tetragonal Mg2Te3Pd14Se [#107]; ML-r²SCAN; formation energy: -0.37 eV per atom
cubic V3Zn [#223]; ML-r²SCAN; formation energy: -0.02 eV per atom
orthorhombic Ca6ScMg5 [#65]; ML-r²SCAN; formation energy: -0.01 eV per atom
hexagonal LaIn2 [#191]; ML-r²SCAN; formation energy: -0.66 eV per atom
orthorhombic Li2TbMoO4(PO4) [#73]; ML-r²SCAN; formation energy: -2.76 eV per atom
Ba4Zn2IrRh [C2]; ML-r2SCAN+rVV10; formation energy: -0.26 eV per atom
monoclinic Ho10Si3Ge3C2 [#5]; ML-r²SCAN; formation energy: -0.83 eV per atom
monoclinic LaPd2Sb2 [#11]; ML-r²SCAN; formation energy: -0.94 eV per atom